Estimates for ideal, clean interfaces

* SnS2(0001) covered by Ti2GaC(10-10): ML-r2SCAN+rVV10 (remark: this method failed a lab check: work of separation) work of separation per unit area 1.4 J/m²
* ZrB12(111) covered by TmMg(100): ML-r2SCAN+rVV10 work of separation per unit area 4.4 J/m²
* TaSe3(10-1) covered by MgPd(110): ML-r2SCAN+rVV10 work of separation per unit area 0.8 J/m²
* hexagonal GaN(11-20) covered by LaRh2(110): ML-r2SCAN+rVV10 (remark: this method failed a lab check: work of separation) work of separation per unit area 2.3 J/m²
* BP(100) covered by CuS(0001): ML-r2SCAN+rVV10 (remark: this method failed a lab check: work of separation) work of separation per unit area 2.2 J/m²
* Cmcm FeAl6(001) on Pm-3m PaIr3(110): ML-r2SCAN+rVV10 work of separation per unit area 5.3 J/m²
* rhombohedral Ga2O3(10-11) covered by Fe3C(010): ML-r2SCAN+rVV10 (remark: this method failed a lab check: work of separation) work of separation per unit area 2.9 J/m²
* TlBiS2(0001) covered by CuAu(001): ML-r2SCAN+rVV10 (remark: this method failed a lab check: work of separation) work of separation per unit area 0.7 J/m²
* Th(111) covered by Co2Al9(101): ML-r2SCAN+rVV10 work of separation per unit area 3 J/m²
* MoC(10-11) covered by ZrSi2(010): ML-r2SCAN+rVV10 work of separation per unit area 4.6 J/m²
* RbN3(101) covered by MgSiN2(100): ML-r2SCAN+rVV10 work of separation per unit area 0.9 J/m²
* Pm-3n Nb3Au(100) on Pm-3m VRh3(100): ML-r2SCAN+rVV10 work of separation per unit area 5.2 J/m²
* Au(111) covered by PrPt2(111): ML-r2SCAN+rVV10 work of separation per unit area 2.8 J/m²
* Ca(111) on GeO2(110) (rutile structure): ML-r2SCAN+rVV10 (remark: this method failed a lab check: a work of adhesion's change between two substrates) interface separation energy 2.7 J/m²
* V2GaC(0001) covered by Fe2B(101): ML-r2SCAN+rVV10 work of separation per unit area 5.2 J/m²
* Zr2Si(211) covered by Ta2GaC(0001): ML-r2SCAN+rVV10 work of separation per unit area 4.4 J/m²